Q: What does ML-r2SCAN+rVV10 with HSE06 band edges give for hexagonal Nb3Se4(10-10)/rhombohedral RbLaS2(0001) (remark: this method failed a lab check)?
A: The electron barrier is 1.77 eV.

Q: What does ML-r2SCAN+rVV10 give for bilayer PdBiSe (remark: this method failed a lab check)?
A: The work of separation is 0.520 J/m².